Output of a DFT surrogate for possibly hypothetical materials (not first-principles results):

## Li4Ru2Se3S3 (Immm)
ML-DFT (r2SCAN) results
bare conduction-electron plasma energy Ep: 2.3 eV

## hexagonal Al₈Ga₂Cr (P-6, no. 174)
ML-DFT (r2SCAN) results
bare conduction-electron plasma energy Ep: 5.2 eV

## orthorhombic Ti₃Co₅SiAu₉ (Pmmm, no. 47)
ML-DFT (r2SCAN) results
bare conduction-electron plasma energy Ep: 3.3 eV

## tetragonal Co₂Ni₂LaCa₃N₄ (P-4, no. 81)
ML-DFT (r2SCAN) results
bare conduction-electron plasma energy Ep: 1.8 eV

## hexagonal ScGaCu₃Si₁₂Pd₇ (P-6m2, no. 187)
ML-DFT (r2SCAN) results
bare conduction-electron plasma energy Ep: 4.1 eV

## orthorhombic Sn₇Cu₃Zr₁₀La₂ (Cmcm, no. 63)
ML-DFT (r2SCAN) results
bare conduction-electron plasma energy Ep: 2.1 eV

## orthorhombic Hf₂SiIr (Cmcm, no. 63)
ML-DFT (r2SCAN) results
bare conduction-electron plasma energy Ep: 3.8 eV

## La4IrAl3 (Pmm2)
ML-DFT (r2SCAN) results
bare conduction-electron plasma energy Ep: 2.5 eV

## orthorhombic Rh₂MgY (Ama2, no. 40)
ML-DFT (r2SCAN) results
bare conduction-electron plasma energy Ep: 3.9 eV

## Y2NbCd3 (Cmmm)
ML-DFT (r2SCAN) results
bare conduction-electron plasma energy Ep: 2.8 eV

## tetragonal Al₃RhLa₂Ge₄ (I4/m, no. 87)
ML-DFT (r2SCAN) results
bare conduction-electron plasma energy Ep: 3.2 eV

## monoclinic Ca₆SbS₅ (C2/m, no. 12)
ML-r²SCAN+rVV10 results
bare conduction-electron plasma energy Ep: 1.8 eV

## orthorhombic In₈Au₃Ca₃ (Immm, no. 71)
ML-DFT (r2SCAN) results
bare conduction-electron plasma energy Ep: 4.0 eV

## monoclinic Pt₂Pu₆Te₃Se (C2/m, no. 12)
ML-r²SCAN+rVV10 results
bare conduction-electron plasma energy Ep: 0.9 eV

## triclinic Ga₃Pu₄C₄ (P-1, no. 2)
ML-DFT (r2SCAN) results
bare conduction-electron plasma energy Ep: 1.3 eV

## Y5Mg2ZnAgIr3 (Cmmm)
ML-DFT (r2SCAN) results
bare conduction-electron plasma energy Ep: 3.5 eV

## trigonal AgIr₂Sc₆ (P-31m, no. 162)
ML-DFT (r2SCAN) results
bare conduction-electron plasma energy Ep: 2.1 eV

## tetragonal SnZn₃Sc₄Sr₂ (P-4m2, no. 115)
ML-DFT (r2SCAN) results
bare conduction-electron plasma energy Ep: 2.2 eV

## rhombohedral Al₃Cu₃ZrSc₂ (R-3, no. 148)
ML-DFT (r2SCAN) results
bare conduction-electron plasma energy Ep: 2.6 eV

## Y5HgAl2 (I4/mcm)
ML-DFT (r2SCAN) results
bare conduction-electron plasma energy Ep: 1.8 eV

## Si4V2Al3C3 (C2/c)
ML-DFT (r2SCAN) results
bare conduction-electron plasma energy Ep: 2.7 eV

## trigonal In₄Ca₆As₇ (P-3m1, no. 164)
ML-r²SCAN+rVV10 results
bare conduction-electron plasma energy Ep: 1.8 eV

## tetragonal Ni₆Zn₃ScMg₉Sr₂ (P4/mmm, no. 123)
ML-DFT (r2SCAN) results
bare conduction-electron plasma energy Ep: 3.6 eV

## tetragonal TiRuCaSc (P4mm, no. 99)
ML-DFT (r2SCAN) results
bare conduction-electron plasma energy Ep: 2.7 eV